Surrogate-model predictions

{"compound": "o-HfO₂", "space_group": "Pca2₁, #29", "system": "defect pair of Sr replacing Hf and W replacing Hf", "method": "surrogate HSE06", "remark": "shallow levels aren't counted", "(−/2−) charge transition level above the VBM [eV]": 3.91}